Crystal & Space group & Functional & Remark & Result \\
\hline
Bi2 I6 K1 Na1 O20 Rb2 & P1, #1 & ML-r2SCAN meta-GGA & - & predicted bandgap 3.46 eV \\
cubic ZnS (110) grown on orthorhombic Bi$_{2}$SiO$_{5}$ (110) & - & ML-r2SCAN+rVV10 with HSE06 band edges & - & valence band lineup (ZnS measured from Bi$_{2}$SiO$_{5}$) 1.10 eV \\
Al7 O28 Sb1 Ti8 & P1, #1 & ML-HSE06 hybrid DFT & - & predicted bandgap 3.63 eV \\
glassy Si–Al–O–N (35.8 at.% Si, 1.5 at.% Al, 40.8 at.% O and 22 at.% N) & - & ML-r2SCAN+rVV10 & a learned potential made the glass & mass per unit volume 2.60 g/cm3 \\